Output of a DFT surrogate for materials that may not exist (not simulated directly)

[ML-r2SCAN] Sc3IrPd2 (Cmmm): plasma frequency = 5.4 eV
[ML-r2SCAN+rVV10] lead(001) deposited on rutile-type tin dioxide (100) (remark: this method failed a lab check): reversible work per unit area to separate the interface into two free surfaces = 0.7 J/m2
[ML-r2SCAN with HSE06 band edges] CaMg2/aluminum nitride (000-1) Schottky junction (remark: this method failed a lab check): electron injection barrier = 2.1 eV
[ML-r2SCAN+rVV10 with HSE06 band edges] P63/mmc Mg(0001) on Fm-3m CaO(100) (remark: this method failed a lab check): electron injection barrier = 1.7 eV
[ML-r2SCAN with hybrid band edges] film of amorphous Lu0.8Y0.2O1.5 on 4H-SiC (remark: a learned potential made the glass; this method failed a lab check): conduction-band offset ΔEc (insulator relative to the semiconductor) = -0.1 eV
[ML-r2SCAN+U] K7Mo3O13 (P1, no. 1): estimated E_gap = 2.1 eV
[ML-r2SCAN] Ba2LaY3Hf2O12 (P2_1, no. 4): ε_inf = 4.2
[ML-r2SCAN] Gd3Y10U5Au18 (R3m): plasma frequency = 2.4 eV
[ML-r2SCAN] In24GaAl7P32 (C2/c): modulus of rigidity (G) = 37 GPa
[ML-r2SCAN] Ba2Ga2SiSn (Cm, no. 8), point defect V_Si^{×}, Si-rich: ΔEf = 1.0 eV
[ML-DD-RSH-CAM] PtGeSe (Pca21), P on Se's site (remark: further charges may be stable): ε(+/0) − Ev = 0.1 eV
[ML-r2SCAN] Ca7Ag20F39 (C2/m, no. 12): plasma frequency = 0.4 eV
[ML-r2SCAN] CoNb gate electrode on amorphous hafnium oxide (remark: a learned potential made the glass): unrelaxed work of separation = 2.9 J/m2
[ML-r2SCAN with HSE06's shift] non-crystalline Ta–Ge–O (17.1 at.% Ta, 13.4 at.% Ge and 69.5 at.% O) (remark: a learned potential made the glass; this method failed a lab check): estimated optical band gap (Tauc) = 5.0 eV
[ML-r2SCAN+rVV10 with HSE06 band edges] P21/m ZrTe3(001) on P3121 GeO2(10-10), fit 2 (remark: this method failed a lab check): electron injection barrier = 1.6 eV
[ML-r2SCAN+rVV10] Ca6N3H2Cl (I4/mmm, no. 139): effective mass of a hole (m*h) = 8 m_0
[ML-r2SCAN] BaPbSeIF (P4/nmm, no. 129), point defect V_Pb^{×}, Pb-rich: ΔEf = 2.7 eV
[ML-HSE06] Rb2ZrS4 (Pbca), (100) surface, from the bulk band edges: ionisation energy = 4.7 eV
[ML-r2SCAN+rVV10] non-crystalline Al–B–La–Hf–O (21.7 at.% Al, 7.5 at.% B, 7.5 at.% La, 2.8 at.% Hf and 60.6 at.% O) (remark: a learned potential made the glass): elastic modulus = 104 GPa
[ML-r2SCAN with HSE06's shift] non-crystalline BaTeSe (atomic ratio Ba:Te:Se = 9:53:38) (remark: a learned potential made the glass; this method failed a lab check): estimated optical band gap (Tauc) = 0.8 eV
[ML-r2SCAN] NbZn16 (Amm2, no. 38): estimated E_gap = 0.0 eV
[ML-HSE06] Ba2ZrMgO5 (Pnma): estimated E_gap = 4.7 eV
[ML-r2SCAN and r2SCAN+rVV10] SrIn2P2 (R-3m, no. 166): ε_inf = 10
[ML-r2SCAN with HSE06 band edges] hafnium digermanide/AlGaN2(000-1) Schottky junction (remark: this method failed a lab check): electron injection barrier = 2.2 eV